Calculated results with some random noise added

monoclinic hafnium oxide [P2_1/c], W dopant on a Hf site neighboring a Ba dopant on a Hf site (WHf–BaHf) | approximate HSE06 (remark: the host may rearrange around Ba_Hf–W_Hf(+2); the host may rearrange around Ba_Hf–W_Hf(+3)) | (3+/2+) level's depth below the conduction band minimum 4.87 eV
tetragonal hafnium silicate [I4_1/amd], vacant Si site neighboring a F dopant on an O site (VSi–FO) | approximate HSE06 (remark: the host may rearrange around F_O–v_Si(0); F_O–v_Si can rearrange into a lower defect) | (0/3-) level's depth below the conduction band minimum 4.45 eV